* B1 S1 (#166), N_S: ML-DFT-HSE06 (remark: further charges may be stable) charge-state transition level (0/−1) referenced to the VBM 0.7 eV
* ordered Mg0.125Zn0.875O (#8), Co_Mg: ML-r2SCAN with HSE06 band edges (remark: further charges may be stable) charge-state transition level (0/−1) referenced to the VBM 3.6 eV
* Cd1 Cu2 Se2 Si1 Te2 (#42), Li_Cd: ML-DFT-HSE06 (remark: further charges may be stable) charge-state transition level (0/−1) referenced to the VBM 0.0 eV
* Al1 P3 Sr3 (#64), Li_Sr: ML-r2SCAN+rVV10 with HSE06 band edges (remark: further charges may be stable) charge-state transition level (0/−1) referenced to the VBM 0.3 eV